# Properties predicted by machine learning for known or invented materials (not calculations)

Q: What does ML-r2SCAN+rVV10 give for glassy tantalum boron oxide (B/(Ta+B) = 0.12) (remark: a learned potential made the glass)?
A: The density is 6.98 g/cm3.

Q: What does ML-r2SCAN+rVV10 give for GaSnTaS₅ (P1)?
A: The modulus of rigidity (G) is 18.2 GPa.

Task: estimate the ML-HSE result for Zn₂Ti₂O₇ (C2/c).
Answer: predicted energy gap 4.49 eV

Q: What does ML-r²SCAN give for Ta₂Co₄CuRh (P4/mmm)?
A: The predicted energy gap is 0.00 eV.